Machine-learning estimates, not calculations

Ag on Hf's site next to Te on O's site in monoclinic HfO2 [P21/c] was studied in ML-predicted HSE06, where its fixed-charge binding energy for Ag_Hf(-3) + Te_O(+2) → Ag_Hf–Te_O(-1) equals 3.1 eV.